Estimated by a model fitted to DFT

| compound | functional | remark | work of separation [J m⁻²] |
|---|---|---|---|
| NbTe4(100)/Tc(0001) interface | estimated r2SCAN+rVV10 | - | 1.7 |
| P42/nmc ZrO2(001) on P63/mmc BN(0001) | estimated r2SCAN+rVV10 | - | 0.3 |
| RuO2(101)/Mo2B(101) interface | estimated r2SCAN+rVV10 | - | 3.9 |
| LaCd(100)/TaC(100) interface | estimated r2SCAN+rVV10 | - | 2.1 |
| Pt3Si(10-1)/CoPt(001) interface | estimated r2SCAN+rVV10 | - | 3.7 |
| TiSi2(010) (Cmcm)/V(110) interface | estimated r2SCAN+rVV10 | - | 5.1 |
| AlB2-type YSi2(10-11)/SrSb2O6(10-12) interface | estimated r2SCAN+rVV10 | this method failed a lab check: work of separation | 1.5 |
| ZrGe2(010)/TmOI(001) interface | estimated r2SCAN+rVV10 | this method failed a lab check: work of separation | 0.9 |
| Nb3B2(110)/Cs2HgO2(001) interface | estimated r2SCAN+rVV10 | this method failed a lab check: work of separation | 0.6 |
| Pm-3m Pd3Sn(110) on I4/mmm Dy2O2Te(103) | estimated r2SCAN+rVV10 | this method failed a lab check: work of separation | 1.5 |
| Pm-3m TaIr3(110) on Pm-3m K3OI(110) | estimated r2SCAN+rVV10 | this method failed a lab check: work of separation | 0.6 |
| IrO2(100)/Mo2N(101) interface | estimated r2SCAN+rVV10 | - | 5.5 |